Estimated by a model fitted to DFT

formula & method & remark & work of separation [J m⁻²] \\
\hline
rhombohedral Sb2Te3(0001) with a rhombohedral KPrO2(10-14) overlayer & ML-r2SCAN+rVV10 & - & 0.45 \\
orthorhombic SrN6(001) with a cubic SrS(100) overlayer & ML-r2SCAN+rVV10 & - & 0.36 \\
rhombohedral CaCN2(11-20) with a tetragonal MoSi2(001) overlayer & ML-r2SCAN+rVV10 & this method failed a lab check: work of separation & 1.09 \\
rhombohedral GeTe(11-20) with a cubic RuAl(111) overlayer & ML-r2SCAN+rVV10 & this method failed a lab check: work of separation & 3.52 \\
cubic BaSnO3(100) with a bct In(001) overlayer & ML-r2SCAN+rVV10 & this method failed a lab check: work of separation & 1.33 \\
tetragonal Th2N2Te(101) with an A15 W(110) overlayer & ML-r2SCAN+rVV10 & this method failed a lab check: work of separation & 2.65 \\
rhombohedral RbHoSe2(11-20) with an orthorhombic InS(010) overlayer & ML-r2SCAN+rVV10 & - & 0.67 \\
half-Heusler YNiSb(110) with a cubic Ba3SnO(110) overlayer & ML-r2SCAN+rVV10 & this method failed a lab check: work of separation & 1.03 \\